ML estimates for known or invented materials:

ML-r2SCAN+U predicts that Co2CuO8P2 (P-1, no. 2) (calculated at 300 K) has a phonon thermal conductivity (κph) of 10 W m⁻¹ K⁻¹. ML-r2SCAN+rVV10 gives Sb2Se2Te (C2/m, no. 12) (calculated at 300 K) a phonon thermal conductivity (κph) of 1.0 W m⁻¹ K⁻¹. ML-r²SCAN gives AgFeGe2O6 (C2/c) (at 300 K) a phonon thermal conductivity (κph) of 2.6 W m⁻¹ K⁻¹. ML-r2SCAN+U predicts that AsCoO6Sb (P-31c, no. 163) (calculated at 300 K) has a phonon thermal conductivity (κph) of 12 W m⁻¹ K⁻¹. ML-r2SCAN+U gives Be9Co4Rh3O20 (Pnma) (at 300 K) a phonon thermal conductivity (κph) of 40 W m⁻¹ K⁻¹. ML-r²SCAN gives AsMgO6V (P-1, no. 2) (calculated at 300 K) a phonon thermal conductivity (κph) of 6 W m⁻¹ K⁻¹. ML-r2SCAN+rVV10 gives In2AlSb3 (I-4m2) (at 300 K) a phonon thermal conductivity (κph) of 12 W m⁻¹ K⁻¹. ML-r2SCAN+rVV10 predicts that BBa2NpRbS8Sn (P-1, no. 2) (calculated at 300 K) has a phonon thermal conductivity (κph) of 0.7 W m⁻¹ K⁻¹.